About these data: all values are estimated by a machine-learned model of the named method and are neither calculated nor measured. Some random noise has been added.

In this work, the relaxed work of adhesion for NiAl(110)/N-terminated Ta$_2$N($\bar{1}$2$\bar{1}$1) (ε-Fe2N structure) with F at a coverage of 0.25 ML between film and substrate (remark: this method has passed no lab check, and failed one on pairs that react) at the estimated r²SCAN+rVV10 level is about 1.6 J/m^2.
With exchange and correlation described by estimated r²SCAN+rVV10, the work of separation (relaxed separated slabs minus the joined interface, per unit area, with the impurity on its preferred side) for an overlayer of Ag(111) on Pd$_2$Si(11$\bar{2}$1) (Fe2P structure) with C at a coverage of 0.33 ML at the buried interface (remark: this method has passed no lab check, and failed one on pairs that react) is 1.9 J/m^2.
With the estimated DFT (r2SCAN) functional, the relaxed work of adhesion for a film of Ag(001) on SnO$_2$(110) (rutile structure) with 4.7 F atoms per square nanometre at the interface (remark: not checked against measurements) works out to 1.5 J/m^2.
For the film-substrate work of separation (including relaxation, with the impurity remaining on the surface where it is more stable) of KCl(001) (rock salt structure) covered first with O at 6.0 atoms per nm² and then with Au(111) (remark: not checked against measurements), estimated DFT (r2SCAN) yields 0.12 J/m^2.
The value we adopt for the estimated DFT (r2SCAN) work of separation (relaxed separated slabs minus the joined interface, per unit area, with the impurity on its preferred side) of Tl(0001) in contact with Mo$_2$C(110) (ζ-Fe2N structure) across an interface containing 2.5e14 Cl atoms per square centimetre (remark: not checked against measurements) is 0.7 J/m^2.
For Fe(110) on BaO-terminated BaSnO$_3$(001) (cubic perovskite structure) with Cl at a dose of 1.4e15 cm^-2 trapped beneath the film (remark: this method failed a lab check: a work of adhesion's change between two substrates), the relaxed separation work expected from estimated r²SCAN+rVV10 is 0.3 J/m^2.
The relaxed work of adhesion that estimated DFT (r2SCAN) assigns to the Cu$_3$Au(111)-on-SrO(001) (rock salt structure) interface carrying 12.1 atoms/nm² of Mn (remark: not checked against measurements) is 1.40 J/m^2.
In this work, the relaxed work of separation (cost per unit area of detaching the film, with the impurity on the more favourable face) for the Ru(0001)/TaB(111) (CrB structure) junction incorporating N at a dose of 1.1e15 cm^-2 (remark: not checked against measurements) at the estimated DFT (r2SCAN) level is about 1.31 J/m^2.
Density functional theory with estimated r²SCAN+rVV10 puts the work of separation (relaxed separated slabs minus the joined interface, per unit area, with the impurity on its preferred side) for an overlayer of CoAl(110) on TiSi$_2$(111) (C54 structure) with B at a coverage of 0.19 ML at the buried interface (remark: this method has passed no lab check, and failed one on pairs that react) at about 3.38 J/m^2.
For RuO$_2$(101) (rutile structure) coated with Ir(111), with B impurities at 1.3e15 cm⁻² at the boundary (remark: this method has passed no lab check, and failed one on pairs that react), the relaxed adhesion energy (work per area to split the interface, minimized over which surface keeps the impurity) at the estimated r²SCAN+rVV10 level of theory is 4.5 J/m^2.
In the case of the W(110)/HfC(001) (rock salt structure) boundary decorated with 3.5e14 atoms/cm² of N (remark: not checked against measurements), the relaxed work of adhesion from estimated DFT (r2SCAN) is about 2.8 J/m^2.
The entry for an overlayer of Pt(001) on HfSiO$_4$(100) (zircon structure) with B at a dose of 1.4e15 cm^-2 at the buried interface (remark: not checked against measurements) records the estimated DFT (r2SCAN) relaxed work of separation (cost per unit area of detaching the film, with the impurity on the more favourable face) as 1.1 J/m^2.
The estimated DFT (r2SCAN) result for the impurity-modified work of separation of N-terminated TaN(10$\bar{1}$2) (tungsten carbide structure) coated with Cu(111), with F impurities at 5.8e14 cm⁻² at the boundary (remark: not checked against measurements) is about 0.1 J/m^2.
We report the estimated r²SCAN+rVV10 relaxed adhesion energy (work per area to split the interface, minimized over which surface keeps the impurity) for Cr(110) in contact with Ta-terminated TaN(0001) (tungsten carbide structure) across an interface containing 10.1 atoms of C per square nanometre (remark: this method has passed no lab check, and failed one on pairs that react) as 5.4 J/m^2.
At the estimated DFT (r2SCAN) level, the relaxed work of separation (cost per unit area of detaching the film, with the impurity on the more favourable face) for the Mo(110)/NaCl(110) (rock salt structure) interface after the addition of a sheet density of 9.1e14 N atoms per cm² (remark: not checked against measurements) is 0.1 J/m^2.
The work of separation (relaxed separated slabs minus the joined interface, per unit area, with the impurity on its preferred side) that estimated r²SCAN+rVV10 assigns to Pd(001)/Pd-terminated PdCoO$_2$(0001) (delafossite structure) with 8.5e14 B atoms per square centimetre between film and substrate (remark: this method has passed no lab check, and failed one on pairs that react) is 4.5 J/m^2.
